{"formula": "tetragonal Ni2YbB2C", "sg": "I4/mmm", "xc": "ML-r²SCAN", "ħω_p (max) [eV]": 3.45}
{"formula": "melt-quenched amorphous SiAlOxNy (Si:Al = 93:7, O:N = 77:23)", "xc": "ML-r2SCAN+rVV10", "remark": "a learned potential made the glass", "mean number of nearest neighbours around a cation": 3.98}